Rough figures, taken from calculations and perturbed at random

formula  space group  system  functional  remark  result
α-alumina  R3̄c, rhombohedral  nearest-neighbor Cl_{O}–Y_{Al} pair  approximate HSE06  -  pair binding energy (neutral defects, positive means attraction) 0.92 eV
ZnSe (zinc selenide)  -  nearest-neighbor In_{Zn}–V_{Zn} pair  approximate HSE06  the host may rearrange around In_Zn–v_Zn(+1)  pair binding energy (In_{Zn} (q = +1) + V_{Zn} (q = 0) → (In_{Zn}–V_{Zn}) (q = +1), positive means attraction) 0.13 eV
HfSiO₄ (hafnium silicate)  I4₁/amd, tetragonal  nearest-neighbor B_{Si}–Ti_{Hf} pair  approximate HSE06  -  pair binding energy (neutral defects, positive means attraction) 0.42 eV
Ge (germanium)  -  nearest-neighbor Al_{Ge}–Fᵢ pair  approximate HSE06  -  pair binding energy (Al_{Ge} (q = -1) + Fᵢ (q = -1) → (Al_{Ge}–Fᵢ) (q = -2), positive means attraction) 0.63 eV
HfO2  Pca21  Sc on Hf's site next to Y on Hf's site  approximate HSE06  the host may rearrange around Sc_Hf–Y_Hf(0)  pair binding energy (Sc_{Hf} (q = 0) + Y_{Hf} (q = 0) → (Sc_{Hf}–Y_{Hf}) (q = 0), positive means attraction) 0.9 eV
AlN (aluminum nitride)  -  nearest-neighbor Ge_{Al}–Ge_{Al} pair  approximate HSE06  -  pair binding energy (neutral defects, positive means attraction) 1.57 eV
wurtzite GaN  P63mc  B on Ga's site next to interstitial Be  approximate HSE06  -  pair binding energy (B_{Ga} (q = 0) + Beᵢ (q = +2) → (B_{Ga}–Beᵢ) (q = +2), positive means attraction) 0.48 eV
2H-MoS2  P63/mmc  F on S's site next to a vacancy of Mo  approximate HSE06  -  pair binding energy (p-type limit, EF = Ev, positive means attraction) 1.89 eV
bixbyite indium oxide  Ia3̄, cubic  nearest-neighbor Mg_{In}–Zn_{In} pair  approximate HSE06  the host may rearrange around Mg_In–Zn_In(+1); the host may rearrange around Zn_In(+1)  pair binding energy (Mg_{In} (q = 0) + Zn_{In} (q = +1) → (Mg_{In}–Zn_{In}) (q = +1), positive means attraction) 1.57 eV
4H-silicon carbide  P6₃mc, hexagonal  nearest-neighbor B_{Si}–Fᵢ pair  approximate HSE06  B_Si–F_i can rearrange into a lower defect  pair binding energy (p-type limit, EF = Ev, positive means attraction) 1.42 eV